{"compound": "Sc₅Sn₃ contact to InGaP₂(110)", "method": "ML-r2SCAN meta-GGA", "interfacial energy γ [J/m2]": -0.98}
{"compound": "Sc₃Si₅ contact to cadmium sulfide (0001)", "method": "ML-r2SCAN meta-GGA", "interfacial energy γ [J/m2]": -1.08}
{"compound": "TiCu contact to gallium nitride (101̄0)", "method": "ML-r2SCAN meta-GGA", "interfacial energy γ [J/m2]": -0.55}
{"compound": "AuCu on InGaAs2(001)", "method": "ML-r2SCAN meta-GGA", "interfacial energy γ [J/m2]": 0.70}
{"compound": "Cu₂As contact to CdZnTe₂(001)", "method": "ML-r2SCAN meta-GGA", "interfacial energy γ [J/m2]": 0.46}
{"compound": "IrGa contact to aluminum phosphide (001)", "method": "ML-r2SCAN meta-GGA", "interfacial energy γ [J/m2]": 0.59}
{"compound": "calcium contact to c-BN(001)", "method": "ML-r2SCAN meta-GGA", "interfacial energy γ [J/m2]": 2.36}
{"compound": "MoIr contact to cadmium sulfide (101̄0)", "method": "ML-r2SCAN meta-GGA", "interfacial energy γ [J/m2]": 1.37}
{"compound": "Rh2Sb on SiGe(110)", "method": "ML-r2SCAN meta-GGA", "interfacial energy γ [J/m2]": -0.60}
{"compound": "Yb3Si5 on AlAs(110)", "method": "ML-r2SCAN meta-GGA", "interfacial energy γ [J/m2]": 0.22}
{"compound": "ZrCu₅ contact to germanium(110)", "method": "ML-r2SCAN meta-GGA", "interfacial energy γ [J/m2]": 0.48}
{"compound": "Rh₂Si contact to aluminum nitride (101̄0)", "method": "ML-r2SCAN meta-GGA", "interfacial energy γ [J/m2]": 2.21}
{"compound": "HfRh contact to Cd₂SeTe(001)", "method": "ML-r2SCAN meta-GGA", "interfacial energy γ [J/m2]": 0.20}
{"compound": "indium contact to c-BN(110)", "method": "ML-r2SCAN meta-GGA", "interfacial energy γ [J/m2]": 3.32}
{"compound": "Lu₃Si₅ contact to Cd₂SeTe(001)", "method": "ML-r2SCAN meta-GGA", "interfacial energy γ [J/m2]": -0.30}
{"compound": "ScCu2Ga on InGaP2(110)", "method": "ML-r2SCAN meta-GGA", "interfacial energy γ [J/m2]": -0.11}
{"compound": "Ti₃Ir contact to diamond(111)", "method": "ML-r2SCAN meta-GGA", "interfacial energy γ [J/m2]": 2.43}
{"compound": "Zr₂Rh contact to In₂AsP(001)", "method": "ML-r2SCAN meta-GGA", "interfacial energy γ [J/m2]": -0.74}
{"compound": "Ta₃Sn contact to H-terminated diamond(100)", "method": "ML-r2SCAN meta-GGA", "interfacial energy γ [J/m2]": 1.68}
{"compound": "dimolybdenum nitride contact to germanium(100)", "method": "ML-r2SCAN meta-GGA", "interfacial energy γ [J/m2]": 1.19}
{"compound": "TaRu contact to c-BN(110)", "method": "ML-r2SCAN meta-GGA", "interfacial energy γ [J/m2]": 3.29}
{"compound": "TaNi₂ contact to silicon(111), with Hf segregation", "method": "ML-r2SCAN meta-GGA", "interfacial energy γ [J/m2]": -0.18}
{"compound": "RhBi on O-terminated diamond(001)", "method": "ML-r2SCAN meta-GGA", "interfacial energy γ [J/m2]": -1.34}
{"compound": "ZrNi₃ contact to zinc sulfide (110)", "method": "ML-r2SCAN meta-GGA", "interfacial energy γ [J/m2]": 0.66}
{"compound": "HfRh contact to InAlAs₂(110)", "method": "ML-r2SCAN meta-GGA", "interfacial energy γ [J/m2]": 0.37}
{"compound": "YGa₂ contact to In₂AsP(001)", "method": "ML-r2SCAN meta-GGA", "interfacial energy γ [J/m2]": -0.15}
{"compound": "CaBi₂ contact to 4H-SiC(0001)", "method": "ML-r2SCAN meta-GGA", "interfacial energy γ [J/m2]": 1.34}
{"compound": "Zr₂Ag contact to diamond(100)", "method": "ML-r2SCAN meta-GGA", "interfacial energy γ [J/m2]": 2.49}
{"compound": "lutetium diboride contact to silicon(111), with Zr segregation", "method": "ML-r2SCAN meta-GGA", "interfacial energy γ [J/m2]": 0.65}
{"compound": "ZrRuSi contact to gallium phosphide (100)", "method": "ML-r2SCAN meta-GGA", "interfacial energy γ [J/m2]": 0.57}
{"compound": "LaPt₅ contact to indium arsenide (100)", "method": "ML-r2SCAN meta-GGA", "interfacial energy γ [J/m2]": 0.36}
{"compound": "Er₅Si₃ contact to c-BN(001)", "method": "ML-r2SCAN meta-GGA", "interfacial energy γ [J/m2]": 2.81}